Estimates, from a fitted model

For each compound: ML-estimated band gap E_g [eV]; ML-estimated Debye temperature θ_D [K]; ML-estimated shear modulus [gigapascals]; ML-estimated H_V [HV]
Zr0.95Hf0.05Se2, 1.10 218 23.5 175
Cu7Se5BrO, 1.00 204 18.3 147
MoS1.89Se0.11 (P6_3/mmc, #194), 1.82 312 39.9 560
Nd0.2Tb0.8VO4, 3.50 410 48.2 641
Ni0.7Cd2.3P2, 0.80 259 31.6 372
S0.01Sn0.99O, 1.06 313 27.8 268
Ga0.9In0.1As0.28Sb0.72, 0.62 275 33.9 442
RbYSe2, 3.23 236 24.2 169